Formula	Symmetry	Case	Theory	Result
Na₂SrAl₂TeSe₃	Cmcm	calculated at 300 K	ML-r2SCAN+rVV10	isotopically pure lattice thermal conductivity 1.4 W/(m K)
titanium disulfide	P3m1	calculated at 300 K	ML-r²SCAN	isotopically pure lattice thermal conductivity 9 W/(m K)
BaCd₂O₃	P2₁2₁2	calculated at 300 K	ML-r²SCAN	isotopically pure lattice thermal conductivity 1.9 W/(m K)
Gd₂BeO₄	Pnma	calculated at 300 K	ML-r²SCAN	isotopically pure lattice thermal conductivity 3 W/(m K)
nickel selenite	P2₁/c	calculated at 300 K	ML-r2SCAN+U	isotopically pure lattice thermal conductivity 6 W/(m K)
Ba₄GeN₄	P2₁/c	-	ML-r²SCAN	mean lattice thermal conductivity with one isotope of each element at 300 K by the Boltzmann equation in r2SCAN 1.0 W/(m K)
LiTiIrSi	R3̄c	temperature: 300	ML-r²SCAN	mean lattice thermal conductivity with one isotope of each element at 300 K by the Boltzmann equation in r2SCAN 17 W/(m K)
LiTl₃Ce₂S₆	C2/m	calculated at 300 K	ML-r2SCAN+rVV10	isotopically pure lattice thermal conductivity 0.9 W/(m K)
RbBa₃Na₂H₁₈Ir₃	F4̄3m	-	ML-r2SCAN+rVV10	mean lattice thermal conductivity with one isotope of each element at 300 K by the Boltzmann equation in r2SCAN 2.3 W/(m K)
LaCoN₃	C2/m	calculated at 300 K	ML-r²SCAN	isotopically pure lattice thermal conductivity 2.6 W/(m K)
La3Ti18Zn2Co2O40	Cm	at 300 K	ML-r2SCAN+U	isotopically pure lattice thermal conductivity 3 W/(m K)
iron diphosphide	Pnnm	temperature: 300	ML-r²SCAN	mean lattice thermal conductivity with one isotope of each element at 300 K by the Boltzmann equation in r2SCAN 80 W/(m K)
ZnMnTe₂	P4̄m2	calculated at 300 K	ML-r2SCAN+rVV10	isotopically pure lattice thermal conductivity 11 W/(m K)
Li₂Ca₂Y₂In₂Te₉	C2/c	calculated at 300 K	ML-r2SCAN+rVV10	isotopically pure lattice thermal conductivity 1.1 W/(m K)
Sc₂WO₆	P3̄1m	-	ML-r²SCAN	mean lattice thermal conductivity with one isotope of each element at 300 K by the Boltzmann equation in r2SCAN 10 W/(m K)
LiCrO2	F-43m	-	ML-r²SCAN	mean lattice thermal conductivity with one isotope of each element at 300 K by the Boltzmann equation in r2SCAN 28 W/(m K)
SrCe2Se4	I-42d	at 300 K	ML-r2SCAN+rVV10	isotopically pure lattice thermal conductivity 1.5 W/(m K)
Ba₃AlAs₃	P4̄	calculated at 300 K	ML-r²SCAN	isotopically pure lattice thermal conductivity 1.2 W/(m K)
Cu₄P₃SeS₃	P1̄	calculated at 300 K	ML-r2SCAN+rVV10	isotopically pure lattice thermal conductivity 2.1 W/(m K)
Tl₂BaSe₂	R3̄m	calculated at 300 K	ML-r²SCAN	isotopically pure lattice thermal conductivity 0.9 W/(m K)
ordered Ba₀.₅Sr₀.₅Fe₂O₄	P3̄1m	calculated at 300 K	ML-r2SCAN+U	isotopically pure lattice thermal conductivity 1.6 W/(m K)
La2ZnIrO6	P21/c	at 300 K	ML-r²SCAN	isotopically pure lattice thermal conductivity 4 W/(m K)
lanthanum platinum bismuthide	F4̄3m	temperature: 300	ML-r²SCAN	mean lattice thermal conductivity with one isotope of each element at 300 K by the Boltzmann equation in r2SCAN 2.3 W/(m K)
AgKGa₂Se₂S₂	C2	-	ML-r2SCAN+rVV10	mean lattice thermal conductivity with one isotope of each element at 300 K by the Boltzmann equation in r2SCAN 0.6 W/(m K)
Nd3YGa4Te8	P21/m	at 300 K	ML-r2SCAN+rVV10	isotopically pure lattice thermal conductivity 0.8 W/(m K)
Mg₃Al₃Cu₅Bi₂Te₁₃	P2₁/c	temperature: 300	ML-r²SCAN	mean lattice thermal conductivity with one isotope of each element at 300 K by the Boltzmann equation in r2SCAN 1.4 W/(m K)
ZrIn₃Se₄O	P2₁	calculated at 300 K	ML-r2SCAN+rVV10	isotopically pure lattice thermal conductivity 1.3 W/(m K)
RbLaZnTe3	Cmcm	at 300 K	ML-r2SCAN+rVV10	isotopically pure lattice thermal conductivity 0.8 W/(m K)
SrBi₂Te₄	R3̄m	-	ML-r2SCAN+rVV10	mean lattice thermal conductivity with one isotope of each element at 300 K by the Boltzmann equation in r2SCAN 1.8 W/(m K)
CaCr₂O₅	Pmmn	calculated at 300 K	ML-r2SCAN+U	isotopically pure lattice thermal conductivity 7 W/(m K)
Dy₄GaSbS₉	Pm	temperature: 300	ML-r²SCAN	mean lattice thermal conductivity with one isotope of each element at 300 K by the Boltzmann equation in r2SCAN 1.1 W/(m K)
bismuth sulfoiodide	P3̄	-	ML-r2SCAN+rVV10	mean lattice thermal conductivity with one isotope of each element at 300 K by the Boltzmann equation in r2SCAN 1.2 W/(m K)